Machine-learning estimates, not calculations

## polar orthorhombic HfO$_{2}$, Pd$_{\mathrm{i}}$ migration, charge state 0
surrogate r²SCAN results
migration barrier: 1.12 eV